Estimates, from a fitted model

Each compound, then its ML-estimated energy gap [eV]
sulfur monoxide, 3.5
RuSi0.3Ge0.7, 0.20
Ba7CaGa2WSe14, 1.8
Sn2SbGaS5, 1.5
Ba1.6Mg0.4MnSe3, 2.2
Mn0.7O0.3I2, 1.8
RbPtI3, 1.5
Sr1.9Ba0.1GaTaO6, 4.4
Dy0.02Gd2.98ONS2, 2.7
Rb3Ta2Ag3S8, 2.6
KF0.94Cl0.06, 9.9
La2SnSe5, 0.77
Ir2SnC10Cl2O10, 3.8
BaWCl0.6F6.4, 2.3
Te0.29O0.71, 3.0
SiSe0.04S1.96, 3.4
In4Sr0.24Se2.76, 0.77
Li0.9K0.1EuH3, 1.6
Cs2Ga2O5, 4.1
AgZn1.5Cd0.5YTe4, 1.1
Cs2Mg3Ge2Se8, 2.4
TiMn0.9Zn0.1N2, 1.4
Co0.6Ni0.4Ag2O2, 1.0
zinc nitride fluoride, 3.3
Hg0.8In0.525Ga1.575Ag0.1Te4, 1.1
NaGeP, 1.3
CeNiO3 (Pnma, No. 62), 2.0
Na3SrO4, 3.2
As8S7.452O0.648 (C2/c, No. 15), 2.2
In0.85Ga0.15Se, 1.4
Ca3I3N, 3.2
Nd2O2.75Se0.25, 4.0